Estimated by a model fitted to DFT

According to ML-predicted HSE06, the Cr_C substitutional defect next to the Cd-on-Si substitution in 4H-SiC (P63mc) (remark: shallow levels aren't counted) has a transition level above valence band (-1/-2) of 2.83 eV.
At the ML-HSE06 level, one Mg atom in place of a host Si atom in the first coordination shell of Ga at a site normally held by Si in silicon (remark: shallow levels aren't counted) shows a transition level for +1/0 relative to the VBM of 0.09 eV.
According to surrogate HSE06, Li at a site normally held by Hf adjacent to In occupying one Hf site in monoclinic HfO2 (remark: shallow levels aren't counted) has a location of ε(-2/-4) above the valence band edge of 2.13 eV.
At the estimated HSE06 level, the B_Ga substitutional defect and the W_Ga substitutional defect side by side in zinc-blende GaAs (remark: shallow levels aren't counted) shows a +2/+1 level relative to the VBM of 0.39 eV.
According to ML-predicted HSE06, interstitial Na next to an O interstitial in α-quartz SiO2 (remark: shallow levels aren't counted) has a position of the 0/-1 level above the VBM of 3.26 eV.
According to ML-predicted HSE06, N on the O site paired with a Ti_In substitution in crystalline InGaZnO4, with Ga and Zn ordered in rows (remark: shallow levels aren't counted) has a ε(+6/+5) referenced to the valence band edge of 0.32 eV.
According to surrogate HSE06, the Ta_Cu substitutional defect in the first coordination shell of the Nb_Cu substitutional defect in Cu2O (Pn-3m) (remark: shallow levels aren't counted) has a transition level above valence band (+3/+2) of 0.39 eV.
According to surrogate HSE06, P on Si's site next to interstitial Cl in Si2N2O (Cmc21) (remark: shallow levels aren't counted) has a -2/-4 level relative to the VBM of 6.51 eV.
At the ML-HSE06 level, a single P atom replacing Si paired with a single K interstitial at nearest-neighbour distance in β-Si3N4 (remark: shallow levels aren't counted) shows a +2/0 charge-state transition energy above the VBM of 2.91 eV.
At the ML-estimated HSE06 level, the nearest-neighbour pair of one Fe atom in an interstitial position and a single N atom replacing O in anatase TiO2 (remark: shallow levels aren't counted) shows a ε(+1/0) referenced to the valence band edge of 2.64 eV.
According to ML-HSE06, the V_N-C_i pair in wurtzite GaN (remark: shallow levels aren't counted) has a E(+2/+1) − E_VBM of 1.13 eV.
At the estimated HSE06 level, Re on Hf's site next to Si on Hf's site in hafnon, HfSiO4 (remark: shallow levels aren't counted) shows a position of the -2/-3 level above the VBM of 5.88 eV.
According to estimated HSE06, substitutional Cl on the O site and substitutional As on the O site on neighbouring sites in beta-Ga2O3 (C2/m) (remark: shallow levels aren't counted) has a position of the +2/+1 level above the VBM of 2.14 eV.
At the ML-estimated HSE06 level, the N_i defect immediately neighbouring the F-on-N substitution in hexagonal BN (remark: shallow levels aren't counted) shows a thermodynamic 0/-1 level above the valence band of 3.11 eV.
According to estimated HSE06, Ta substituting for Al paired with an extra, interstitial H atom in alpha-Al2O3 (R-3c) (remark: shallow levels aren't counted) has a transition level above valence band (+1/0) of 5.14 eV.
According to estimated HSE06, one Ni atom in an interstitial position directly beside the Cu_i defect in SiGe, ordered as zinc blende (the real alloy is random) (remark: shallow levels aren't counted) has a location of ε(+1/-1) above the valence band edge of 0.93 eV.
At the ML-estimated HSE06 level, an As_Al substitution paired with an extra, interstitial nickel atom in wurtzite AlN (remark: shallow levels aren't counted) shows a transition level above valence band (0/-2) of 4.8 eV.
According to ML-predicted HSE06, substitutional Zn on the Mg site and substitutional Ti on the Mg site side by side in MgO (Fm-3m) (remark: shallow levels aren't counted) has a thermodynamic charge transition level (0/-1) from the valence band of 6.24 eV.
According to estimated HSE06, La on Hf's site next to P on Zr's site in HfZrO4 (Pc) (an ordered alloy) (remark: shallow levels aren't counted) has a transition level above valence band (0/-2) of 4.54 eV.
At the ML-predicted HSE06 level, the 1NN complex of Si at a site normally held by Y with Ta on the Y sublattice in C-type Y2O3 (remark: shallow levels aren't counted) shows a transition level for +1/0 relative to the VBM of 4.45 eV.
According to surrogate HSE06, F on O's site next to Na on Zr's site in monoclinic ZrO2 (P21/c) (remark: shallow levels aren't counted) has a thermodynamic charge transition level (0/-2) from the valence band of 1.47 eV.
According to surrogate HSE06, a Be_Ge substitution paired with an Y_Ge substitution in rutile GeO2 (P42/mnm) (remark: shallow levels aren't counted) has a transition level above valence band (0/-1) of 0.99 eV.
According to ML-predicted HSE06, the Cl-on-C substitution as a nearest neighbour of the N interstitial in C (Fd-3m) (remark: shallow levels aren't counted) has a ε(+1/0) − E_V of 3.39 eV.
According to ML-predicted HSE06, the F_P-Re_In complex in zinc-blende InP (remark: shallow levels aren't counted) has an energy of the +2/+1 transition above the valence band top of 0.89 eV.